Estimated by a model fitted to DFT

With estimated r²SCAN+rVV10, we obtain for a film of orthorhombic FeSe₂ (001) on orthorhombic TlF₃ (010) a work of separation of 1.5 J/m².

Calculations on a film of hexagonal ZrNi₃ (101̄0) on cubic CdO (100) with estimated r²SCAN+rVV10 (remark: this method failed a lab check: work of separation) yield a work of separation of 2.4 J/m².

With estimated r²SCAN+rVV10, we obtain for a film of tetragonal TaTe₄ (100) on orthorhombic SrCaSi (100) (remark: this method failed a lab check: work of separation) a work of separation of 1.6 J/m².

Calculations on a film of trigonal Ta₂C (011̄1) on tetragonal ZnF₂ (100) with estimated r²SCAN+rVV10 (remark: this method failed a lab check: work of separation) yield a work of separation of 1.5 J/m².

Calculations on a film of cubic Nb (100) on orthorhombic Ga (111) with estimated r²SCAN+rVV10 yield a work of separation of 3.6 J/m².

With estimated r²SCAN+rVV10, we obtain for a film of hexagonal Cd (101̄0) on monoclinic V₂Se₉ (110) (remark: this method failed a lab check: work of separation) a work of separation of 0.9 J/m².

With estimated r²SCAN+rVV10, we obtain for a film of hexagonal Mg (101̄0) on tetragonal CuInS₂ (101) (remark: this method failed a lab check: work of separation) a work of separation of 1.4 J/m².

Calculations on the Ce (001)/Ta₂O₅ (111) (B-type pentoxide type) interface with estimated r²SCAN+rVV10 (remark: this method failed a lab check: a work of adhesion's change between two substrates) yield a work of separation of 2.2 J/m².

With estimated r²SCAN+rVV10, we obtain for a film of cubic Rh (100) on cubic CsCl (110) (remark: this method failed a lab check: work of separation) a work of separation of 0.7 J/m².

Calculations on a film of rhombohedral Ga₂O₃ (011̄2) on trigonal La₂O₃ (011̄1) with estimated r²SCAN+rVV10 yield a work of separation of 1.9 J/m².

Calculations on a film of hexagonal Sr (101̄0) on hexagonal NbAu₂ (101̄0) with estimated r²SCAN+rVV10 yield a work of separation of 2.7 J/m².

Calculations on a film of cubic TiIr₃ (110) on rhombohedral Y₂C (0001) with estimated r²SCAN+rVV10 yield a work of separation of 3.8 J/m².

With estimated r²SCAN+rVV10, we obtain for the Pd (001)/TiC (001) (rock salt type) interface (remark: this method has passed no lab check, and failed one on pairs that react) a work of separation of 2.9 J/m².

With estimated r²SCAN+rVV10, we obtain for the Au (001)/C-ended W₂C (110) (ζ-Fe2N type) interface (remark: this method has passed no lab check, and failed one on pairs that react) a work of separation of 2.5 J/m².

With estimated r²SCAN+rVV10, we obtain for a film of rhombohedral SrCN₂ (011̄2) on cubic Ca₃PN (110) a work of separation of 0.8 J/m².

With estimated r²SCAN+rVV10, we obtain for a film of hexagonal Nb₄AlC₃ (0001) on monoclinic YTaO₄ (001) (remark: this method failed a lab check: work of separation) a work of separation of 2 J/m².